Estimated by a model fitted to DFT

When Fm$\bar{3}$m LaN(100) grown on F$\bar{4}$3m AlSb(110) is calculated with surrogate r2SCAN+rVV10, the work of separation is 0.99 J/m².
We ran surrogate r2SCAN+rVV10 on Fm$\bar{3}$m Au(111) grown on Fm$\bar{3}$m SnTe(111) (remark: this method failed a lab check: work of separation) and found that its work of separation is 0.91 J/m².